## Ag2BaSiSe3S in P1
ML-r²SCAN+rVV10 results
max. phononic bandgap width: 128 1/cm